These calculated values have been blurred a little, so none is exact

With approximate HSE06, we obtain for a defect pair of yttrium substituting for hafnium and barium substituting for hafnium (Y$_\text{Hf}$–Ba$_\text{Hf}$) in m-hafnium oxide a binding energy (positive if they attract) (Fermi level at the conduction band's bottom) of -0.54 eV.